Estimates from a network trained on simulations for possibly hypothetical materials (not simulated directly):

Q: What does ML-DD-r²SCANH with spin-orbit coupling give for In2SSe (R3m)?
A: The DD-r2SCANH minimum direct gap minus fundamental gap is 0.068 eV.

Q: What does ML-HSE06 give for K2CrO4 (Pnma)?
A: The electronic polarizability volume is 9.8 Å³ per formula unit.

Q: What does ML-r2SCAN give for Ti6NiSb6 (P-62m)?
A: The crystal binding energy relative to isolated atoms is 4.19 eV/atom.

Q: What does ML-r²SCAN+rVV10 give for Im-3m W(110) on I4/mmm MoSi2(110)?
A: The minimum interfacial distance is 2.54 Å.